Estimates for ideal, clean interfaces

According to ML-r²SCAN+rVV10, P4/mmm BaNb7O9(001) on I-42d CuInTe2(110) (remark: this method failed a lab check: work of separation) has a work of separation of 0.68 J/m².

According to ML-r²SCAN+rVV10, a Tc(10-11)/ZnSiO3(100) stack (remark: this method failed a lab check: work of separation) has a work of separation of 1.89 J/m².

According to ML-r²SCAN+rVV10, a CuInO2(01-12)/Y2Si2O7(110) stack has a work of separation of 1.14 J/m².

According to ML-r²SCAN+rVV10, Fm-3m Ag(100) on Fd-3m YIr2(111) has a work of separation of 2.47 J/m².

At the ML-r²SCAN+rVV10 level, a Rb2PtS2(011)/AgCuS(010) stack shows a work of separation of 0.36 J/m².

At the ML-r²SCAN+rVV10 level, the Nb-terminated aluminium diboride-structured NbB2(0001)–Ce(111) interface (remark: this method has passed no lab check, and failed one on pairs that react) shows a work of separation of 3.48 J/m².

According to ML-r²SCAN+rVV10, a LuS(100)/body-centered cubic W(110) stack has a work of separation of 2.42 J/m².

At the ML-r²SCAN+rVV10 level, a ThN(111)/Te3SeO8(001) stack (remark: this method failed a lab check: work of separation) shows a work of separation of 6.91 J/m².

According to ML-r²SCAN+rVV10, a PtSi(100)/TlErS2(0001) stack (remark: this method failed a lab check: work of separation) has a work of separation of 0.45 J/m².

At the ML-r²SCAN+rVV10 level, a TaO2(100)/BiI3(0001) stack (remark: this method failed a lab check: work of separation) shows a work of separation of 0.22 J/m².

At the ML-r²SCAN+rVV10 level, P63/mmc Ti2GaC(0001) on P-421c Pd4S(110) shows a work of separation of 4.97 J/m².

According to ML-r²SCAN+rVV10, a Li(100)/Co2B(110) stack has a work of separation of 2.93 J/m².

According to ML-r²SCAN+rVV10, a Mn2Au(110)/AlInAs2(100) [zincblende (110)] stack (remark: this method failed a lab check: work of separation) has a work of separation of 1.5 J/m².

At the ML-r²SCAN+rVV10 level, a TbHg(110)/YZn(100) stack shows a work of separation of 2.38 J/m².

At the ML-r²SCAN+rVV10 level, a Pt3Si(11-1)/CuSe2(010) stack shows a work of separation of 1.59 J/m².

At the ML-r²SCAN+rVV10 level, an YbIn(110)/LaZn(110) stack shows a work of separation of 2.02 J/m².